Estimates, from a fitted model

Columns: ML-estimated hardness [GPa]; ML-estimated thermal conductivity [W/(m K)]
IrN2NiAl4 9, 18
Sr6Na2Nb2P2O17 6.1, 1.4
Y3Ga 1.7, 5.6
Sm2S2W2O13 4.3, 1.8
Hf0.2Ta0.8Al2 5.5, 19
Dy3Co13B2 (P6/mmm) 6.2, 17
HfN2 26, 24
NbCo12 4.4, 32
Ti0.04Nb0.96C 23, 52
Sr2Mn2Co5Bi12 2.3, 3.9
BaCo2Ge 4.2, 4.9
Rb4HgP2 (R-3m, No. 166) 1.0, 1.0
HfZrTaNbMoC5 24, 16
Tm1.8Yb3.2Ge4 3.4, 7.0
AgSn4Au (P2/c) 1.9, 20
Al0.81Ga0.19Co (Pm-3m, No. 221) 7.1, 66
MnCr2Se4 3.2, 2.9
NdFeSi 7.9, 6.0
Ga5O2Si 4.7, 14
Er0.02Sm0.98 0.53, 7.8
SrInCuS3 2.3, 1.1
V2GaC 6.0, 31
NaNbCuSe3 (Pnma) 1.9, 0.8
Ga2Ni 4.4, 73